Estimates, from a fitted model

compound | ML-estimated bulk modulus [GPa]
Al₂ZnSn₃S₁₀: 35.6
ZrB₁₁.₃Al₀.₇: 217
Ga₃Sn₀.₃₆Ge₀.₅₄: 58
YbCoTe3 (space group Pnma): 47.9
EuBMoO6: 111
PrBe₂Tb₅O₁₁: 152
AuPt: 227
Ce0.6La0.4O1.885: 167
Cr₄Ag₂O₁₃: 40.2
FeAs₃: 116
Ti₂H₆Os (space group Fm-3m): 122
Sn₀.₉₂Ge₀.₀₈N₂: 205
Cr₃N₂: 267
Ir₀.₆Rh₀.₄: 317
AlGa₂F₉: 34.8
ScAl₂Au₅ (space group I4/mmm): 137